Estimates only: a machine-learned model predicted what each named method would give, and no value below is a calculation or measurement. Some random noise has been added.

In the case of interstitial fluorine at the plane of contact between a-CaO and Si (001) (remark: an idealized interface; a learned potential made the glass), the interfacial segregation energy (energy at the preferred interface site, taking the semiconductor interior as zero) from surrogate r²SCAN is about -1.5 eV.
In the surrogate HSE description of a complex of Fe at a substitutional site and Cr at a substitutional site in Si, the pairing energy (positive = bound) for neutral defects is 1.5 eV.
Density functional theory with surrogate r²SCAN+rVV10 puts the film-substrate work of separation (including relaxation, with the impurity remaining on the surface where it is more stable) for a layer of CuAu (101) on a substrate of 4H-type SiC (11-20) with chlorine impurities at 1.1e15 cm⁻² sandwiched between them (remark: this method failed its lab check) at 1.3 J m-2.
Note that the surrogate r²SCAN interfacial dopant segregation energy for the Mn_i defect located at the Si (001)/MgIn (relaxed from COD 1538230) boundary (remark: an idealized interface) is -1.7 eV.
Q: What is the surrogate r²SCAN segregation energy (negative when the best interface site is more stable than a site inside the semiconductor) for an interface between ZrPt3 and Si (111) containing the arsenic-on-Si substitution (remark: an idealized interface)? A: -1.06 eV.
The surrogate HSE number for the binding energy of the complex for neutral defects (isolated defects minus complex) of the Sn(Zr)-N(O) associate in tetragonal ZrSiO4 (zirconium orthosilicate) (I41/amd) is 0.3 eV.
The short answer is that the surrogate r²SCAN interfacial work of separation for the Pd (111)/PtCoO2 (11-20) junction incorporating 9.5 atoms/nm² of nitrogen (remark: not checked against measurements) is about 1.3 J m-2.
Within the surrogate r²SCAN approximation, the segregation energy (best interface site versus semiconductor bulk, negative values favour pile-up) for the Nb/Si (001) heterointerface hosting one platinum atom in an interstitial position (remark: an idealized interface) takes the value about -2.7 eV.
Method: surrogate HSE; property: binding energy Eb (neutral pair from neutral constituents, energy released on pairing); structure: a vacancy of O next to interstitial Al in HfZrO4 (Pc, an ordered alloy); value: 0.1 eV.
[surrogate HSE] The binding energy (positive if they attract) (between neutral defects) for Au on Al's site next to Ru on La's site in rhombohedral LaAlO3 (R-3c) is 0.59 eV.
Property: work of separation (relaxed separated slabs minus the joined interface, per unit area, with the impurity on its preferred side); system: Cd (0001) on LiTaO3 (11-20) with phosphorus at a dose of 4.9e14 cm^-2 where the two meet (remark: not checked against measurements); surrogate r²SCAN value: 0.3 J m-2.
The interface segregation energy (lowest-energy interface site minus semiconductor bulk site) for the chlorine interstitial at the CaSi (CrB type)/Si (110) interface (remark: an idealized interface), according to surrogate r²SCAN, is -2.4 eV.
For the best-site segregation energy of an interface between HfRu and Si (001) containing tin on a host lattice site (remark: an idealized interface), surrogate r²SCAN yields -0.3 eV.
The surrogate HSE number for the interstitial detachment energy (cost of moving the added interstitial far from the cluster, all species neutral) of one gold atom in an interstitial position held at a vacancy with one Ga on neighbouring lattice sites in diamond-cubic Ge is 4.61 eV.
For a system consisting of the Sb-Sn pair (Sb_Hf–Sn_Hf) in hafnon (hafnium silicate), the surrogate HSE pair binding energy for neutral pair from neutral constituents (positive if bound) is 0.7 eV.
What does surrogate HSE give for the binding energy of the complex (neutral pair from neutral constituents, positive if bound) of La on Ge's site next to Te on Ge's site in diamond-cubic Ge (Fd-3m)? about 2.24 eV.
